Estimated by a model fitted to DFT

formula  symmetry  case  theory  remark  result
α-quartz SiO2  -  Y–P defect pair (Y(Si)–P(Si))  estimated HSE06  -  pair binding energy (P(Si)⁺ + Y(Si)⁻ ⇌ (P(Si)–Y(Si))⁰, energy cost of separating the pair) 1.63 eV
diamond cubic Si  Fd-3m  Na–Cu defect pair (Na(i)–Cu(i))  surrogate HSE06  -  pair binding energy (Cu(i)⁰ + Na(i)⁺ ⇌ (Cu(i)–Na(i))⁺, energy cost of separating the pair) 0.18 eV
zinc blende GaAs  F-43m  vacancy-mediated C diffusion on the As sublattice, 2+ charge state  estimated r²SCAN  -  migration barrier 2.3 eV
HfZrO4  Pc  Sr–Ge defect pair (Sr(Hf)–Ge(Hf)), compositionally ordered alloy  ML-estimated HSE06  -  pair binding energy (Ge(Hf)²⁻ + Sr(Hf)²⁻ ⇌ (Ge(Hf)–Sr(Hf))⁴⁻, energy cost of separating the pair) -0.32 eV
wurtzite ZnO  -  interstitial vanadium atom neighboring substitutional Ti on the Zn site  surrogate HSE06  shallow levels aren't counted  (3+/4+) thermodynamic transition level above the valence band edge 1.24 eV
zinc blende SiGe  -  Ga–C defect pair (Ga(Si)–C(Si)), compositionally ordered alloy  ML-estimated HSE06  -  pair binding energy (C(Si)⁰ + Ga(Si)⁻ ⇌ (C(Si)–Ga(Si))⁻, energy cost of separating the pair) 0.09 eV
monoclinic HfO2  -  Zr–Re defect pair (Zr(Hf)–Re(Hf))  estimated HSE06  -  pair binding energy (Re(Hf)²⁺ + Zr(Hf)⁰ ⇌ (Re(Hf)–Zr(Hf))²⁺, energy cost of separating the pair) 0 eV
4H-SiC  P63mc  B on C's site next to W on C's site  estimated HSE06  -  pair binding energy (EF = Ev + Eg/2, energy cost of separating the pair) 1.18 eV
wurtzite GaN  P63mc  interstitial Cr (Cr(i)) diffusion, 2+ charge state  ML-r²SCAN  -  migration barrier 1.38 eV
HfSiO4  I41/amd  Na on Si's site next to interstitial N  ML-estimated HSE06  -  pair binding energy (Na(Si)²⁻ + N(i)⁺ ⇌ (Na(Si)–N(i))⁻, energy cost of separating the pair) 3.12 eV
CaF2  Fm-3m  Al migration by the interstitial mechanism, fluorite-type, charge -1  surrogate r²SCAN  -  migration barrier 0.94 eV
cubic Sc2O3  -  Zr–Ti defect pair (Zr(Sc)–Ti(Sc))  ML-estimated HSE06  shallow levels aren't counted  (−/0) thermodynamic transition level below the conduction band edge 0.32 eV
wurtzite BeO  -  Cu–C defect pair (Cu(Be)–C(O))  ML-predicted HSE06  -  pair binding energy (C(O)³⁺ + Cu(Be)⁺ ⇌ (C(O)–Cu(Be))⁴⁺, energy cost of separating the pair) 1.83 eV
m-ZrO2  -  Te–S defect pair (Te(O)–S(O))  ML-HSE06  -  pair binding energy (S(O)⁰ + Te(O)⁰ ⇌ (S(O)–Te(O))⁰, energy cost of separating the pair) 0.61 eV
ZrSiO4  I41/amd  Fe migration by the interstitial mechanism, zircon-type, charge +2  estimated r²SCAN  -  migration barrier 0.48 eV
Si2N2O  Cmc21  Zr–Y defect pair (Zr(Si)–Y(Si))  ML-HSE06  -  pair binding energy (Y(Si)⁻ + Zr(Si)⁰ ⇌ (Y(Si)–Zr(Si))⁻, energy cost of separating the pair) 0.17 eV
zinc blende GaSb  F-43m  Na–vacancy defect pair (Na(i)–Va(Sb))  ML-HSE06  -  pair binding energy (Va(Sb)⁺ + Na(i)⁺ ⇌ (Va(Sb)–Na(i))²⁺, energy cost of separating the pair) 0.41 eV
sphalerite-type CdTe  -  O–Na defect pair (O(i)–Na(Cd))  surrogate HSE06  -  pair binding energy (Na(Cd)⁻ + O(i)⁰ ⇌ (Na(Cd)–O(i))⁻, energy cost of separating the pair) 0.31 eV
h-BN  P63/mmc  As on N's site next to Sc on B's site  ML-predicted HSE06  -  pair binding energy (neutral pair from neutral constituents, energy cost of separating the pair) 0.15 eV
diamond-cubic Ge  -  P–F defect pair (P(Ge)–F(Ge))  ML-estimated HSE06  shallow levels aren't counted  (2−/−) thermodynamic transition level above the valence band edge 0.72 eV
2H-MoS2  P63/mmc  Be–F defect pair (Be(i)–F(S))  ML-estimated HSE06  -  pair binding energy (F(S)⁰ + Be(i)⁺ ⇌ (F(S)–Be(i))⁺, energy cost of separating the pair) 1.29 eV
monoclinic Ga2O3  -  Ga–F defect pair (Ga(i)–F(i))  ML-HSE06  -  pair binding energy (F(i)⁻ + Ga(i)⁺ ⇌ (F(i)–Ga(i))⁰, energy cost of separating the pair) 0.88 eV
bixbyite In2O3  Ia-3  Ga on O's site next to N on O's site  estimated HSE06  -  pair binding energy (Ga(O)⁺ + N(O)⁻ ⇌ (Ga(O)–N(O))⁰, energy cost of separating the pair) 1.76 eV
alpha-Al2O3  -  O–Ca defect pair (O(i)–Ca(Al))  ML-predicted HSE06  -  pair binding energy (p-type limit, EF = Ev, energy cost of separating the pair) 0.63 eV
rutile TiO2  -  Nb–Hf defect pair (Nb(Ti)–Hf(Ti))  ML-estimated HSE06  -  pair binding energy (neutral pair from neutral constituents, energy cost of separating the pair) -0.02 eV
cubic Y2O3  Ia-3  S–F defect pair (S(O)–F(O))  surrogate HSE06  shallow levels aren't counted  (+/3+) thermodynamic transition level above the valence band edge 1.46 eV
ZnS  F-43m  W migration by the vacancy mechanism, zinc-blende, on Zn's site, paired with a vacancy of Zn, charge -1  ML-estimated r²SCAN  -  migration barrier 1.82 eV
2H-AlN  -  Mo–Ga defect pair (Mo(Al)–Ga(Al))  surrogate HSE06  shallow levels aren't counted  (+/2+) thermodynamic transition level below the conduction band edge 3.67 eV
C  Fd-3m  Fe–B defect pair (Fe(C)–B(C))  surrogate HSE06  -  pair binding energy (p-type limit, EF = Ev, energy cost of separating the pair) 3.09 eV
B1 MgO  -  Sn–Ca defect pair (Sn(Mg)–Ca(Mg))  estimated HSE06  -  pair binding energy (p-type limit, EF = Ev, energy cost of separating the pair) -0.04 eV
hexagonal La2O3  -  Si–Mg defect pair (Si(O)–Mg(La))  surrogate HSE06  shallow levels aren't counted  (+/3+) thermodynamic transition level above the valence band edge 2.98 eV
beta-Si3N4  P63/m  vacancy of N next to a vacancy of N  ML-estimated HSE06  shallow levels aren't counted  (0/2+) thermodynamic transition level above the valence band edge 1.93 eV